At the ML-r2SCAN level, SrNiNpS3 (Cmcm) (remark: without LO-TO splitting) shows a top optical phonon of 323 cm-1.

According to ML-HSE06, Zn3O2S (P3) (remark: without LO-TO splitting) has a top optical phonon of 535 cm-1.

According to ML-r²SCAN+U, BaW3(BO3)4 (C2) (remark: without LO-TO splitting) has a top optical phonon of 1392 cm-1.

At the ML-r²SCAN+rVV10 level, BaAgAuGeS4 (C2) (remark: without LO-TO splitting) shows a top optical phonon of 396 cm-1.

According to ML-r²SCAN+rVV10, Rb2Sr3Cu2Sc2Te10 (C2/m) (remark: without LO-TO splitting) has a top optical phonon of 227 cm-1.

According to ML-r2SCAN, Cs5Rb4Cu4AuO2 (P4/mmm) (remark: without LO-TO splitting) has a top optical phonon of 474 cm-1.

According to ML-HSEsol, In3Ga21Cu8Ge2Sb14Te16 (P-1) (remark: without LO-TO splitting) has a top optical phonon of 266 cm-1.

According to ML-r2SCAN, YGaO2S (P4mm) (remark: without LO-TO splitting) has a top optical phonon of 584 cm-1.